Surrogate-model predictions for real and hypothetical materials

We ran ML-r²SCAN on Ca3Zn3V2TeO14 in No. 150 and found that its predicted band gap is 3.34 eV. When CdNiTiO4 in P4122 is calculated with ML-r²SCAN+U, the predicted band gap is 2.67 eV. We ran ML-r²SCANh on Cu3TaTe4 in No. 44 and found that its predicted band gap is 1.58 eV. When Sc15HfO24 in R-3 is calculated with ML-r²SCAN, the predicted band gap is 0.00 eV.